{"formula": "In0.0625Al0.9375As0.8125P0.1875/Zn0.9375Mg0.0625Se on AlP(110)", "xc": "ML-HSE06 + SOC", "remark": "this method failed a lab check", "VBM of In0.0625Al0.9375As0.8125P0.1875 relative to Zn0.9375Mg0.0625Se [eV]": 0.54}
{"formula": "orthorhombic SrSn (111) on a tetragonal PbTiO3 (100) substrate", "xc": "ML-r²SCAN+rVV10 with HSE06 band edges", "remark": "this method failed a lab check", "barrier height Φ_Bn [eV]": 0.19}
{"formula": "hexagonal NiPd5", "sg": "P-6m2", "xc": "ML-PBEsol", "electrical resistivity at 300 K [uOhm cm]": 8.5}
{"formula": "MoSSe monolayer (S side down) contacted by HfSiS", "xc": "ML-r²SCAN+rVV10 with HSE06 band edges", "remark": "this method failed a lab check", "barrier height Φ_Bn [eV]": 0.48}
{"formula": "Zn2WO4", "sg": "C2221", "xc": "ML-evGW0", "predicted VBM–CBM gap [eV]": 1.97}
{"formula": "rhombohedral Mn2PtO6", "sg": "R-3", "xc": "ML-r²SCAN+U", "conduction-band effective mass [mₑ]": 2.16}
{"formula": "glassy Si23.2Zr13.2B3.6O24N36", "xc": "ML-r²SCAN+rVV10", "remark": "a learned potential made the glass", "energy of formation ΔE_f [eV atom⁻¹]": -1.95}
{"formula": "Au3Cu–CdTe (001) interface", "xc": "ML-r2SCAN", "energy per unit interface area [J/m^2]": 0.63}
{"formula": "monoclinic CsZn(SO4)F", "sg": "C2/c", "xc": "ML-r²SCAN+U", "predicted VBM–CBM gap [eV]": 5.43}
{"formula": "trigonal Y2AsO5", "sg": "P-31m", "xc": "ML-r2SCAN", "predicted VBM–CBM gap [eV]": 2.77}
{"formula": "Sn3Ir on amorphous ZrO2", "xc": "ML-r2SCAN", "remark": "a learned potential made the glass; this method failed a lab check", "metal gate effective work function [eV]": 4.23}
{"formula": "NbRhP2", "sg": "Pmc21", "xc": "ML-r2SCAN", "modulus of rigidity [GPa]": 94}